{"formula": "indium monoselenide (0001) [P-6m2]/hexagonal SrCuAs(0001)", "xc": "ML-r²SCAN+rVV10 with HSE06 band edges", "valence offset (film less substrate) [eV]": -1.28}
{"formula": "Fm-3m PbS(100) on R-3m La2GeI2(0001)", "xc": "ML-r²SCAN+rVV10 with HSE06 band edges", "valence offset (film less substrate) [eV]": 0.62}
{"formula": "monoclinic HgCdO2(100)/orthorhombic Li2PdO2(011)", "xc": "ML-r²SCAN+rVV10 with HSE06 band edges", "valence offset (film less substrate) [eV]": -0.63}
{"formula": "cubic gallium phosphide (110)/tetragonal hafnium silicate (101)", "xc": "ML-r²SCAN+rVV10 with HSE06 band edges", "valence offset (film less substrate) [eV]": 2.49}
{"formula": "orthorhombic strontium indate (001)/cubic germanium telluride (110)", "xc": "ML-r²SCAN+rVV10 with HSE06 band edges", "valence offset (film less substrate) [eV]": -3.45}
{"formula": "cubic magnesium selenide (100)/rhombohedral Ga7Te10(01-12)", "xc": "ML-r²SCAN+rVV10 with HSE06 band edges", "valence offset (film less substrate) [eV]": -0.95}
{"formula": "I-42d ZnCN2(100) on Pbca HfO2(010), fit 3", "xc": "ML-r²SCAN+rVV10 with HSE06 band edges", "valence offset (film less substrate) [eV]": 1.28}
{"formula": "orthorhombic Sr2Sn(001)/aluminum telluride (100) [C2/m]", "xc": "ML-r²SCAN+rVV10 with HSE06 band edges", "valence offset (film less substrate) [eV]": 1.35}
{"formula": "orthorhombic zinc germanium nitride (010)/rhombohedral aluminum fluoride (10-14)", "xc": "ML-r²SCAN+rVV10 with HSE06 band edges", "valence offset (film less substrate) [eV]": 4.30}
{"formula": "P42/mmc PtS(101) on P42/nmc ZrO2(100)", "xc": "ML-r²SCAN+rVV10 with HSE06 band edges", "valence offset (film less substrate) [eV]": 2.65}
{"formula": "indium monoselenide (0001) [P63/mmc]/rhombohedral KNdTe2(0001)", "xc": "ML-r²SCAN+rVV10 with HSE06 band edges", "remark": "4f levels left out", "valence offset (film less substrate) [eV]": -1.69}
{"formula": "hexagonal molybdenum disulfide (0001)/tetragonal BaCu2O2(100)", "xc": "ML-r²SCAN+rVV10 with HSE06 band edges", "valence offset (film less substrate) [eV]": -0.25}
{"formula": "hexagonal boron nitride (0001)/rhombohedral gallium fluoride (10-14)", "xc": "ML-r²SCAN+rVV10 with HSE06 band edges", "valence offset (film less substrate) [eV]": 5.83}
{"formula": "cubic indium antimonide (110)/orthorhombic germanium selenide (001)", "xc": "ML-r²SCAN+rVV10 with HSE06 band edges", "valence offset (film less substrate) [eV]": 0.21}
{"formula": "cubic strontium titanate (110)/thallium(III) oxide (110) [Fdd2]", "xc": "ML-r²SCAN+rVV10 with HSE06 band edges", "valence offset (film less substrate) [eV]": 0.09}
{"formula": "R-3m Cs2O(10-14) on Fd-3m Si(110)", "xc": "ML-r²SCAN+rVV10 with HSE06 band edges", "valence offset (film less substrate) [eV]": -0.25}
{"formula": "Fm-3m Cs2TeCl6(110) on Pnnm RuP2(101)", "xc": "ML-r²SCAN+rVV10 with HSE06 band edges", "valence offset (film less substrate) [eV]": -1.86}
{"formula": "monoclinic alumina(100)/cubic strontium titanate (100), coincidence cell 2", "xc": "ML-r²SCAN+rVV10 with HSE06 band edges", "valence offset (film less substrate) [eV]": -0.05}
{"formula": "F-43m BAs(111)B on R-3m Ba3Nb2O8(01-12)", "xc": "ML-r²SCAN+rVV10 with HSE06 band edges", "valence offset (film less substrate) [eV]": 3.93}
{"formula": "orthorhombic zinc germanium nitride (100)/cubic Na3OCl(100)", "xc": "ML-r²SCAN+rVV10 with HSE06 band edges", "valence offset (film less substrate) [eV]": 1.19}
{"formula": "Cmc21 K2S3(110) on Pnma SrV2O6(100)", "xc": "ML-r²SCAN+rVV10 with HSE06 band edges", "valence offset (film less substrate) [eV]": 3.23}
{"formula": "orthorhombic Pb2OClF(010)/orthorhombic Sr3Sn2O7(100), coincidence cell 2", "xc": "ML-r²SCAN+rVV10 with HSE06 band edges", "valence offset (film less substrate) [eV]": -1.09}
{"formula": "monoclinic scandium niobate (110)/trigonal SrMg2Bi2(0001)", "xc": "ML-r²SCAN+rVV10 with HSE06 band edges", "valence offset (film less substrate) [eV]": -4.99}
{"formula": "cubic potassium magnesium hydride (110)/orthorhombic lanthanum ferrite (100)", "xc": "ML-r²SCAN+rVV10 with HSE06 band edges", "valence offset (film less substrate) [eV]": 0.19}